ML-r²SCAN+rVV10 with HSE06 band edges predicts that Br incorporated on the Se sublattice in CsAs₂Se₃ (space group Pnma) (growth conditions giving the lowest defect formation energy) (remark: further charges may be stable) has a formation energy with Fermi level in mid gap of 0.9 eV.